Estimates for ideal, clean interfaces

## Pm-3m Cu3Au(100) on Fm-3m NaCl(100)
ML-predicted r²SCAN+rVV10 results
remark: this method failed a lab check: work of separation
work of separation: 0.45 J/m²

## P4/mmm MnPt(110) on P6/mmm NbAu2(10-10)
ML-predicted r²SCAN+rVV10 results
work of separation: 4.09 J/m²

## Ru(0001) on YTaO4(−111) (M′-fergusonite structure)
ML-predicted r²SCAN+rVV10 results
remark: this method failed a lab check: a work of adhesion's change between two substrates
work of separation: 1.24 J/m²

## tetragonal YB4(100) deposited on face-centered cubic Au(110)
ML-predicted r²SCAN+rVV10 results
work of separation: 3.05 J/m²

## Pm-3m Ni3Si(111) on Fm-3m Ar(111)
ML-predicted r²SCAN+rVV10 results
remark: this method failed a lab check: work of separation
work of separation: 0.23 J/m²

## ζ-Fe2N-type V2C(010) deposited on α-CaF2(111)
ML-predicted r²SCAN+rVV10 results
remark: this method failed a lab check: work of separation
work of separation: 1.27 J/m²

## stannite-type Cu2CdSnTe4(101) deposited on hexagonal GaN(11-20)
ML-predicted r²SCAN+rVV10 results
work of separation: 0.8 J/m²

## Pm-3m YMg(110) on P4/mmm MnPt(101)
ML-predicted r²SCAN+rVV10 results
work of separation: 2.95 J/m²

## trigonal CaZn2As2(10-11) deposited on rhombohedral NaInSe2(10-14)
ML-predicted r²SCAN+rVV10 results
work of separation: 0.64 J/m²

## Al(001) on Sr2TiO4(001) (K2NiF4 structure)
ML-predicted r²SCAN+rVV10 results
remark: this method failed a lab check: a work of adhesion's change between two substrates
work of separation: 1.03 J/m²

## Im-3m Fe(110) on R-3m KYS2(0001)
ML-predicted r²SCAN+rVV10 results
remark: this method failed a lab check: work of separation
work of separation: 0.35 J/m²

## Pm-3m RuAl(110) on Fd-3m MgRh2O4(110)
ML-predicted r²SCAN+rVV10 results
remark: this method failed a lab check: work of separation
work of separation: 3.42 J/m²

## hexagonal GdInO3(11-20) deposited on monoclinic V2Se9(110)
ML-predicted r²SCAN+rVV10 results
work of separation: 0.51 J/m²

## cubic ScS(100) deposited on rock-salt NbN(100)
ML-predicted r²SCAN+rVV10 results
work of separation: 1.04 J/m²

## tetragonal FeGa3(001) deposited on cubic BaO(100)
ML-predicted r²SCAN+rVV10 results
work of separation: 1.09 J/m²

## orthorhombic SrCaGe(001) deposited on tetragonal Ag2BaGeS4(110)
ML-predicted r²SCAN+rVV10 results
work of separation: 1.48 J/m²